an ML model of a dielectric-dependent hybrid with spin–orbit coupling predicts that the interface of Pb0.5Sr0.5HfO3 with Ca0.5Sr0.5ZrO3, (001) orientation, at the in-plane lattice constant of La0.5Bi0.5LuO3 (remark: this method failed a lab check) has a conduction band step from Sr0.5Pb0.5HfO3 to Sr0.5Ca0.5ZrO3 of 0.54 eV.

an ML model of a dielectric-dependent hybrid with spin–orbit coupling predicts that the interface of Ca0.5Pb0.5Zr0.5Hf0.5O3 with LaSc0.5Al0.5O3, (001) orientation, at the in-plane lattice constant of Ca0.5Pb0.5Zr0.5Hf0.5O3 (remark: this method failed a lab check) has a conduction band step from Ca0.5Pb0.5Zr0.5Hf0.5O3 to LaAl0.5Sc0.5O3 of 0.70 eV.